crystal & space group & case & functional & remark & result \\
\hline
orthorhombic Si3As2S3 & Imm2, no. 44 & - & ML-r²SCAN+rVV10 & - & energy of formation -0.40 eV per atom \\
monoclinic Cd2Mg2CaC2 & P2/m, no. 10 & - & ML-r2SCAN & - & plasma frequency 4.77 eV \\
In0.5625Ga0.4375P0.9375Sb0.0625–InAlAs (31.25% In) heterointerface on a (001) ZnS0.1875Se0.8125 substrate & - & - & ML-HSE06 + SOC & this method failed a lab check & hole barrier from the first layer into the second 0.01 eV \\
Ir contact to diamond(100) & - & - & ML-r2SCAN & - & interface energy 4.19 J/m² \\
cubic Ir6Er2B & Fm-3m, no. 225 & - & ML-r2SCAN & 4f levels left out & predicted band gap 0.00 eV \\
YRhTb4 & Pbam & Tb and Rh on each other's sites, charge: 0 & ML-r2SCAN & - & energy to exchange two nearby atoms 2.49 eV \\
orthorhombic AlCaTlF6 & Imma, no. 74 & - & ML-r2SCAN & - & predicted band gap 5.98 eV \\
Ni3Ir on amorphous HfSiO4 with 4.5 O/nm² between them & - & - & ML-r2SCAN & a learned potential made the glass; this method failed a lab check & effective work function 5.51 eV \\
tetragonal Ni9Cr2Ti & P4/mmm, no. 123 & paired Ni-on-Cr and Cr-on-Ni antisites, charge: 0 & ML-r2SCAN & - & energy to exchange two nearby atoms -0.04 eV \\
orthorhombic B6O3P4 & Fdd2, no. 43 & - & ML-r2SCAN & - & predicted band gap 1.75 eV \\
trigonal strontium orthogermanate & P-3m1, no. 164 & - & ML-r²SCANh & - & energy of formation -2.67 eV per atom \\
triclinic SnBa3S4 & P1, no. 1 & - & ML-r²SCAN+rVV10 & - & hole mass 1.35 m_e \\
YIr & R-3m & (0001) surface & ML-RPBE & - & adsorption energy of H by RPBE -0.63 eV \\
Al-ended LiAlO2(101) (γ-LiAlO2 type)/CuPd(110) interface & - & - & ML-r²SCAN+rVV10 & this method failed a lab check & work of separation 1.41 J/m² \\
rhombohedral Ag10NiCrAs7 & R-3m, no. 166 & - & ML-r²SCAN+rVV10 & without LO-TO splitting & top optical phonon 246 cm⁻¹ \\
orthorhombic CeBaLiTe3 & Cmcm, no. 63 & - & ML-r²SCAN+rVV10 & - & mean electron mass 0.86 electron masses \\
R-3m KNdS2(0001) on F-43m GaN(110) & - & - & ML-r²SCAN+rVV10 with HSE06 band edges & 4f levels left out & valence offset (film less substrate) 2.43 eV \\
KNb0.25Sb0.75O3–YScO3 heterointerface on a (001) SrTiO3 substrate & - & - & an ML model of a dielectric-dependent hybrid + SOC & this method failed a lab check & hole barrier from the first layer into the second -0.68 eV \\
orthorhombic lithium titanyl arsenate & Pnma, no. 62 & - & ML-r2SCAN & - & electronic permittivity by r2SCAN 3.68 \\
orthorhombic PdSi3O8 & Cmmm, no. 65 & temperature: 300 & ML-r2SCAN & - & mean lattice thermal conductivity with one isotope of each element at 300 K by the Boltzmann equation in r2SCAN 54 W/(m K) \\
Al0.75Lu0.11Mg0.07La0.07O1.47 glass & - & - & ML-r2SCAN & a learned potential made the glass & static dielectric constant 10.5 \\
Tl3La/a-HfO2 interface & - & - & ML-r2SCAN & a learned potential made the glass & unrelaxed work of separation 1.76 J/m² \\
C2/m CuAl(10-1) on P4/nmm CaHBr(001) & - & - & ML-r²SCAN+rVV10 with HSE06 band edges & this method failed a lab check & electron barrier 1.30 eV \\
CuBSe2 & I-42d & Cr on Cu's site & ML-DD-RSH-CAM & further charges may be stable & transition level above valence band (+1/0) 1.14 eV \\